Machine-learning estimates, not calculations

Crystal	Theory	Remark	Ideal work of separation [J m-2]
PtSe₂(0001) on top of V₃Si(111)	ML-r²SCAN+rVV10	-	2.77
MgBe₂N₂(0001) on top of 4H SiC(101̄0)	ML-r²SCAN+rVV10	-	2.79
NbAu₂(112̄0) on top of MgGeP₂(001)	ML-r²SCAN+rVV10	this method failed a lab check: work of separation	2.61
Na(110) on top of PtSi(100)	ML-r²SCAN+rVV10	-	1.66
Fm-3m Ag(111) on P3121 Te(10-10)	ML-r²SCAN+rVV10	this method failed a lab check: work of separation	0.86
SrY₂O₄(100) on top of CaO₂H₂(0001)	ML-r²SCAN+rVV10	-	0.82
Tl₂PtCl₆(111) on top of Ge(111)	ML-r²SCAN+rVV10	-	0.72
FeSn(0001) on top of ZrNi₃(0001)	ML-r²SCAN+rVV10	-	3.83
ZrRu(110) on top of TiB(210)	ML-r²SCAN+rVV10	-	3.91
KPrS₂(0001) on top of CaMg₂Sb₂(0001)	ML-r²SCAN+rVV10	-	0.31
tetragonal YSi₂(103) on top of Sr₂NI(101̄4)	ML-r²SCAN+rVV10	this method failed a lab check: work of separation	1.11
ScSi(001) on top of hexagonal Co(101̄0)	ML-r²SCAN+rVV10	-	3.16
Fm-3m HgPo(110) on Cc Cu2GeS3(010)	ML-r²SCAN+rVV10	this method failed a lab check: work of separation	0.73
Cu(001) on Sc2Si2O7(110) (thortveitite structure)	ML-r²SCAN+rVV10	this method failed a lab check: a work of adhesion's change between two substrates	0.81
Ge₄As₂Te₇(0001) on top of GaGeTe(0001)	ML-r²SCAN+rVV10	-	0.29
Ge₃N₄(101̄0) on top of BaZrO₃(110)	ML-r²SCAN+rVV10	-	1.95
Hf₃Al₃C₅(0001) on top of NiSi₂(111)	ML-r²SCAN+rVV10	-	2.73
P63/mmc Pt2Si3(0001) on R-3m SrCN2(11-20)	ML-r²SCAN+rVV10	this method failed a lab check: work of separation	1.17
Ru(101̄1) on top of TiSi₂(111) [Fddd]	ML-r²SCAN+rVV10	-	4.64
RbTmS₂(0001) on top of Cs₂Se₃(110)	ML-r²SCAN+rVV10	-	0.39
NbP(001) on top of Ge(111)	ML-r²SCAN+rVV10	this method failed a lab check: work of separation	2.98
Pb(100) on top of Ag₂BaSnS₄(001)	ML-r²SCAN+rVV10	this method failed a lab check: work of separation	0.48
MnPt(110) on top of TiAl₃(001)	ML-r²SCAN+rVV10	-	4.61
Sb₂Te₃(0001) on top of AlNbO₄(201̄)	ML-r²SCAN+rVV10	-	0.22